BiGaO₃–NaSbO₃ heterointerface (substrate: SrZrO₃(001))
functional: an ML model of a dielectric-dependent hybrid with spin–orbit coupling
remark: this method failed a lab check
valence band offset Ev(first layer) − Ev(second layer): 1.17 eV

SrSn₀.₇₅Ge₀.₂₅O₃–KNbO₃ heterointerface (substrate: SmGaO₃(001))
functional: an ML model of a dielectric-dependent hybrid with spin–orbit coupling
remark: this method failed a lab check
valence band offset Ev(first layer) − Ev(second layer): -0.40 eV

β-In₀.₅Ga₁.₅O₃–β-Al₁.₅In₀.₅O₃ heterointerface (substrate: β-Al₀.₇₅In₀.₅Ga₀.₇₅O₃(2̄01))
functional: an ML model of a dielectric-dependent hybrid with spin–orbit coupling
remark: this method failed a lab check
valence band offset Ev(first layer) − Ev(second layer): 0.40 eV

SrSnO3/NaSbO3 on Ba0.5Sr0.5ZrO3(001)
functional: an ML model of a dielectric-dependent hybrid with spin–orbit coupling
remark: this method failed a lab check
valence band offset Ev(first layer) − Ev(second layer): -0.18 eV

LaAl₀.₇₅Y₀.₂₅O₃–AgTaO₃ heterointerface (substrate: LSAT(001))
functional: an ML model of a dielectric-dependent hybrid with spin–orbit coupling
remark: this method failed a lab check
valence band offset Ev(first layer) − Ev(second layer): -0.74 eV

La₀.₅Bi₀.₅YO₃–BaHf₀.₅Sn₀.₅O₃ heterointerface (substrate: SrHf₀.₇₅Ti₀.₂₅O₃(001))
functional: an ML model of a dielectric-dependent hybrid with spin–orbit coupling
remark: this method failed a lab check
valence band offset Ev(first layer) − Ev(second layer): 1.48 eV

SrHfO₃–KTa₀.₅Nb₀.₅O₃ heterointerface (substrate: BaSn₀.₅Ge₀.₅O₃(001))
functional: an ML model of a dielectric-dependent hybrid with spin–orbit coupling
remark: this method failed a lab check
valence band offset Ev(first layer) − Ev(second layer): -0.38 eV

β-AlIn₀.₅Ga₀.₅O₃–β-In₀.₂₅Ga₁.₇₅O₃ heterointerface (substrate: β-Al₁.₂₅Ga₀.₇₅O₃(2̄01))
functional: an ML model of a dielectric-dependent hybrid with spin–orbit coupling
remark: this method failed a lab check
valence band offset Ev(first layer) − Ev(second layer): 0.10 eV

AgNbO₃–SrZr₀.₇₅Sn₀.₂₅O₃ heterointerface (substrate: LSAT(001))
functional: an ML model of a dielectric-dependent hybrid with spin–orbit coupling
remark: this method failed a lab check
valence band offset Ev(first layer) − Ev(second layer): 1.46 eV

La₀.₅Y₀.₅ScO₃–NaTa₀.₂₅Sb₀.₇₅O₃ heterointerface (substrate: PbTiO₃(001))
functional: an ML model of a dielectric-dependent hybrid with spin–orbit coupling
remark: this method failed a lab check
valence band offset Ev(first layer) − Ev(second layer): 0.63 eV

LaAl₀.₂₅Sc₀.₇₅O₃–PbSnO₃ heterointerface (substrate: BaTiO₃(001))
functional: an ML model of a dielectric-dependent hybrid with spin–orbit coupling
remark: this method failed a lab check
valence band offset Ev(first layer) − Ev(second layer): -0.51 eV

K₀.₅Ag₀.₅TaO₃–LaScO₃ heterointerface (substrate: KTa₀.₅Nb₀.₅O₃(001))
functional: an ML model of a dielectric-dependent hybrid with spin–orbit coupling
remark: this method failed a lab check
valence band offset Ev(first layer) − Ev(second layer): 0.17 eV

β-Al₀.₂₅In₀.₂₅Ga₁.₅O₃–β-AlGaO₃ heterointerface (substrate: β-AlIn₀.₅Ga₀.₅O₃(010))
functional: an ML model of a dielectric-dependent hybrid with spin–orbit coupling
remark: this method failed a lab check
valence band offset Ev(first layer) − Ev(second layer): 0.01 eV

K₀.₅Na₀.₅TaO₃–LaLuO₃ heterointerface (substrate: SmScO₃(001))
functional: an ML model of a dielectric-dependent hybrid with spin–orbit coupling
remark: this method failed a lab check
valence band offset Ev(first layer) − Ev(second layer): -0.50 eV

SrZr₀.₇₅Ge₀.₂₅O₃–KNbO₃ heterointerface (substrate: SrZr₀.₂₅Ti₀.₇₅O₃(001))
functional: an ML model of a dielectric-dependent hybrid with spin–orbit coupling
remark: this method failed a lab check
valence band offset Ev(first layer) − Ev(second layer): -0.40 eV

PbTiO₃–BiAl₀.₂₅Sc₀.₇₅O₃ heterointerface (substrate: SrHfO₃(001))
functional: an ML model of a dielectric-dependent hybrid with spin–orbit coupling
remark: this method failed a lab check
valence band offset Ev(first layer) − Ev(second layer): 0.37 eV

β-AlGaO₃–β-AlIn₀.₅Ga₀.₅O₃ heterointerface (substrate: β-Lu₂O₃(2̄01))
functional: an ML model of a dielectric-dependent hybrid with spin–orbit coupling
remark: this method failed a lab check
valence band offset Ev(first layer) − Ev(second layer): -0.18 eV

SrSnO₃–Ba₀.₅Sr₀.₅ZrO₃ heterointerface (substrate: Ca₀.₅Pb₀.₅Zr₀.₅Sn₀.₅O₃(001))
functional: an ML model of a dielectric-dependent hybrid with spin–orbit coupling
remark: this method failed a lab check
valence band offset Ev(first layer) − Ev(second layer): -0.18 eV

SrHfO₃–K₀.₅Na₀.₅SbO₃ heterointerface (substrate: BiGa₀.₇₅In₀.₂₅O₃(001))
functional: an ML model of a dielectric-dependent hybrid with spin–orbit coupling
remark: this method failed a lab check
valence band offset Ev(first layer) − Ev(second layer): 0.33 eV

β-Al₁.₂₅Ga₀.₇₅O₃–β-Al₀.₅Ga₁.₅O₃ heterointerface (substrate: β-Ga₂O₃(2̄01))
functional: an ML model of a dielectric-dependent hybrid with spin–orbit coupling
remark: this method failed a lab check
valence band offset Ev(first layer) − Ev(second layer): -0.24 eV

AgTa₀.₇₅Sb₀.₂₅O₃–SrSnO₃ heterointerface (substrate: PrScO₃(001))
functional: an ML model of a dielectric-dependent hybrid with spin–orbit coupling
remark: this method failed a lab check
valence band offset Ev(first layer) − Ev(second layer): 1.01 eV

La₀.₅Bi₀.₅GaO₃–Ba₀.₅Sr₀.₅HfO₃ heterointerface (substrate: K₀.₅Na₀.₅TaO₃(001))
functional: an ML model of a dielectric-dependent hybrid with spin–orbit coupling
remark: this method failed a lab check
valence band offset Ev(first layer) − Ev(second layer): 1.04 eV

β-In₀.₂₅Ga₁.₇₅O₃–β-AlIn₀.₂₅Ga₀.₇₅O₃ heterointerface (substrate: β-Al₀.₅In₀.₂₅Ga₁.₂₅O₃(2̄01))
functional: an ML model of a dielectric-dependent hybrid with spin–orbit coupling
remark: this method failed a lab check
valence band offset Ev(first layer) − Ev(second layer): 0.19 eV

Na₀.₅Ag₀.₅TaO₃–NaSbO₃ heterointerface (substrate: NaTaO₃(001))
functional: an ML model of a dielectric-dependent hybrid with spin–orbit coupling
remark: this method failed a lab check
valence band offset Ev(first layer) − Ev(second layer): 1.46 eV